Surrogate-model predictions

ML-DFT-r2SCAN run on SiGe [F-43m], vanadium migration by the interstitial mechanism, ordered zinc-blende, charge -1 finished: migration barrier = 1.29 eV
ML-estimated DFT-HSE06 run on monoclinic hafnia [P2₁/c], Ruᵢ diffusion, q=0 finished: migration barrier = 2.63 eV
ML-estimated DFT-HSE06 run on zincblende zinc telluride [F4̄3m], vacancy-assisted diffusion of substitutional rhenium on zinc sites, q=+3 finished: migration barrier = 2.01 eV
ML-estimated DFT-r2SCAN run on bixbyite scandia [Ia3̄], Pdᵢ diffusion, q=+1 finished: migration barrier = 1.19 eV
ML-estimated DFT-r2SCAN run on ZrO2 [P21/c], Cr migration by the interstitial mechanism, monoclinic, charge 0 finished: migration barrier = 2.48 eV
surrogate DFT-r2SCAN run on zincblende zinc sulphide [F4̄3m], Biᵢ diffusion, q=+3 finished: migration barrier = 1.3 eV
ML-estimated DFT-r2SCAN run on wurtzite aluminum nitride [P6₃mc], Pdᵢ diffusion, q=+2 finished: migration barrier = 1.57 eV
surrogate DFT-r2SCAN run on Ta [Im-3m], K migration by the vacancy mechanism, bcc, on Ta's site, paired with a vacancy of Ta finished: migration barrier = 1.38 eV